Estimates from a network trained on simulations for known or invented materials

amorphous Y0.9Si0.1O1.55 in contact with GaAs by ML-r2SCAN with hybrid band edges (remark: a learned potential made the glass; this method failed a lab check) => CBO (Y0.9Si0.1O1.55 − GaAs) 2.0 eV
CaSn3S4 in Pm by ML-DFT (r2SCAN) => shear modulus of elasticity 22 GPa
amorphous Zr83Pd17 by ML-DFT (r2SCAN) (remark: a learned potential made the glass) => mass density 7.2 g/cm3
LuRb2KF6 in I4/m by ML-DFT (r2SCAN) => valence-band hole effective mass 13 m_0